Estimates, from a fitted model

Each compound, then its ML-estimated bulk modulus K [gigapascals]
Na0.75Li0.25I: 17
Al0.17Si0.83: 90
SiPdRh2: 230
MnRuAl (space group P6_3/mmc): 150
SrZr6Cr2: 72
P2Sn3S8: 20
Sr0.29Ca0.71Fe2As2 (space group I4/mmm): 65
VSb0.25P0.75: 140